Estimates, from a fitted model

The room-temperature ML-estimated thermal conductivity k in MnSc2O5 is 9.4 W m⁻¹ K⁻¹.